According to ML-r2SCAN+rVV10, amorphous 60HfO₂–30ZrO₂–10SiO₂ (mol%) (remark: a learned potential made the glass) has a Young's modulus of 138 GPa.
According to ML-r2SCAN+rVV10, amorphous Sb₇₇Ge₄Te₁₉ (remark: a learned potential made the glass) has a Young's modulus of 29.0 GPa.